Estimates for ideal, clean interfaces

zinc-blende ZnTe(110) grown on hexagonal GdInO3(10-10) / estimated r2SCAN+rVV10 / work of interfacial separation 0.7 J/m^2